Machine-learning estimates, not calculations

Formula	Theory	Remark	W_sep [J m-2]
B-terminated Mo2B(001)/Cu3Au(111) interface	ML-estimated r2SCAN+rVV10	this method has passed no lab check, and failed one on pairs that react	3.23
Y4C5(100)/CaO2H2(0001) junction	ML-estimated r2SCAN+rVV10	this method failed a lab check: work of separation	0.97
Im-3m W(110) on I-4 Ni3P(101)	ML-estimated r2SCAN+rVV10	-	4.72
FeAl6(001)/CuS(0001) junction	ML-estimated r2SCAN+rVV10	-	2.4
Nb3Te(100)/BaSe(100) junction	ML-estimated r2SCAN+rVV10	this method failed a lab check: work of separation	1.03
Ag2SO4(001)/CsS(010) junction	ML-estimated r2SCAN+rVV10	-	0.75
I4/mmm NbGa3(001) on P63mc ZnO(11-20)	ML-estimated r2SCAN+rVV10	this method failed a lab check: work of separation	1.92
Fm-3m YSe(100) on Immm CsS(101)	ML-estimated r2SCAN+rVV10	this method failed a lab check: work of separation	0.7
YAg(110)/K(111) junction	ML-estimated r2SCAN+rVV10	-	0.65
Mo(110)/YPd3(100) junction	ML-estimated r2SCAN+rVV10	-	3.98
Si-terminated Mo3Si(110)/Ce(111) interface	ML-estimated r2SCAN+rVV10	this method has passed no lab check, and failed one on pairs that react	3.26
Nb2AlC(10-10)/Li(110) junction	ML-estimated r2SCAN+rVV10	-	1.6
Ag2SO4(001)/LaInO3(110) junction	ML-estimated r2SCAN+rVV10	-	1.04
Co2Si(100)/MoC(10-10) junction	ML-estimated r2SCAN+rVV10	-	4.96
Zr(10-10)/Ti(10-10) junction	ML-estimated r2SCAN+rVV10	-	3.82
Pd(110)/LaPt2(100) junction	ML-estimated r2SCAN+rVV10	-	4.27